Machine-learning estimates, not calculations

compound; functional; remark; work of separation [J/m²]
TaMoN(001)/Ba₂In₂O₅(100) interface; ML-r2SCAN+rVV10; this method failed a lab check: work of separation; 2.2
ThTe(100)/ScSe(100) interface; ML-r2SCAN+rVV10; -; 1.9
Mg₄Ta₂O₉(0001)/AlN(101̄0) interface; ML-r2SCAN+rVV10; -; 1.95
LiC(011)/CuRhO₂(112̄0) interface; ML-r2SCAN+rVV10; -; 2.03
ScGe₂(021)/CrB₄(100) interface; ML-r2SCAN+rVV10; -; 3.58
ZrN(100)/Rb₂S₃(110) interface; ML-r2SCAN+rVV10; this method failed a lab check: work of separation; 0.71
Fm-3m NaF(100) on Fm-3m SrSe(100); ML-r2SCAN+rVV10; -; 0.52
Ir₂Si(001)/Nb₃Si(100) interface; ML-r2SCAN+rVV10; -; 4.49
tetragonal YSi₂(001)/SrF₂(110) interface; ML-r2SCAN+rVV10; this method failed a lab check: work of separation; 0.53
Cu₂GeTe₃(121)/Ni₃N(101̄1) interface; ML-r2SCAN+rVV10; -; 2.86
CuAl₂(101)/hexagonal ZnS(101̄0) [4H polytype] interface; ML-r2SCAN+rVV10; this method failed a lab check: work of separation; 0.97
V(111)/Nb₂GaC(0001) interface; ML-r2SCAN+rVV10; -; 4.6
BaSiO₃(001)/KPrTe₂(0001) interface; ML-r2SCAN+rVV10; -; 0.37
tetragonal HfO₂(001)/CaBr₂(100) interface; ML-r2SCAN+rVV10; -; 0.9
HfRu(110)/ErMg(110) interface; ML-r2SCAN+rVV10; -; 3.2
SrCl₂(111)/c-BN(111)B interface; ML-r2SCAN+rVV10; -; 0.86
Zr(101̄1)/YB₂(112̄0) interface; ML-r2SCAN+rVV10; -; 3.46
LiPb(011̄2)/Ba₂ZnAs₂(010) interface; ML-r2SCAN+rVV10; this method failed a lab check: work of separation; 0.66
Pm-3m HoHg(110) on Pm-3m HoMg(100); ML-r2SCAN+rVV10; -; 2.06
Nd(0001)/Ta₅Si₃(110) interface; ML-r2SCAN+rVV10; -; 3.18
Si(100)/UO₃(100) interface; ML-r2SCAN+rVV10; -; 1.57
YIr₂(110)/PrHg(110) interface; ML-r2SCAN+rVV10; -; 3.31
CuZn(110) on RuO₂(110) (rutile type); ML-r2SCAN+rVV10; this method has passed no lab check, and failed one on pairs that react; 2.01
PtSn(101̄0)/TaNi₂(001) interface; ML-r2SCAN+rVV10; -; 2.95